compound, space group, theory, remark, result
KSnBr₃ (100), "Pna2₁, No. 33", ML-r²SCAN+rVV10, -, surface formation energy 0.2 J/m^2
VH2 on InAlP2(110), -, ML-r²SCAN with HSE06 band edges, this method failed a lab check, Schottky barrier Φn 0.9 eV
NaZr₃Ti₂₀Pd₂₄ (010), "P-1, No. 2", ML-r2SCAN, -, workfunction 3.9 eV
UMoIn₅, "P4/mmm, No. 123", ML-r2SCAN, -, plasma frequency 3.1 eV